Neural-network predictions for real and hypothetical materials (not simulated directly).

Crystal; Method; Remark; Real part of the refractive index at 633 nm
amorphous Mg44Ta40Nb16 oxide; ML-r2SCAN with HSE06's shift; "a learned potential made the glass; this method failed a lab check"; 1.991